Estimated by a model fitted to DFT

Within ML-estimated HSE06, a nearest-neighbor pair of a Ga atom occupying a Sn site and Cu substituting for Sn in alpha-SnO (remark: shallow levels aren't counted) is found to have a depth of the +1/0 level below the CBM of 0.61 eV.
Within estimated HSE06, a P_Y substitution beside molybdenum at an yttrium site in bixbyite Y2O3 (remark: shallow levels aren't counted) is found to have a charge transition level (0/-1) below the conduction band minimum of 1.12 eV.
Within surrogate HSE06, a single P atom replacing O next to Y occupying one Si site in α-quartz SiO2 (P3221) (remark: shallow levels aren't counted) is found to have a charge transition level (-1/-2) below the conduction band minimum of 2.18 eV.
Within surrogate HSE06, strontium at a gallium site next to a Zn_Ga substitution in zinc-blende GaAs (remark: shallow levels aren't counted) is found to have a charge transition level (-1/-2) below the conduction band minimum of 0.86 eV.
Within ML-predicted HSE06, Be on the Zr site next to an Y atom occupying a Zr site in monoclinic ZrO2 (P21/c) (remark: shallow levels aren't counted) is found to have a E_C − ε(+1/0) of 4.5 eV.
Within ML-predicted HSE06, an extra, interstitial O atom beside Sn at a La site in hexagonal La2O3 (remark: shallow levels aren't counted) is found to have a depth of the +3/+1 level below the CBM of 4.53 eV.
The Fe_i-N_i complex in monoclinic HfO2 (P21/c) was studied in surrogate HSE06 (remark: shallow levels aren't counted), where its +2/+1 thermodynamic level below the CBM equals 3.6 eV.
B on the Ga site paired with an extra, interstitial Cu atom in wurtzite GaN was studied in ML-predicted HSE06 (remark: shallow levels aren't counted), where its +1/-1 thermodynamic level below the CBM equals 0.23 eV.
The Ge_C substitutional defect in the first coordination shell of the Bi-on-C substitution in diamond was studied in estimated HSE06 (remark: shallow levels aren't counted), where its CBM-referenced depth of ε(0/-1) equals 1.72 eV.
An interstitial O atom paired with a single Co interstitial at nearest-neighbour distance in 4H-SiC was studied in surrogate HSE06 (remark: shallow levels aren't counted), where its E_C − ε(+1/-1) equals 0.97 eV.
The Sr_B substitutional defect as a nearest neighbour of one Sr atom in place of a host B atom in zinc-blende BAs was studied in ML-estimated HSE06 (remark: shallow levels aren't counted), where its energy of the +1/0 transition below the conduction band bottom equals 1.23 eV.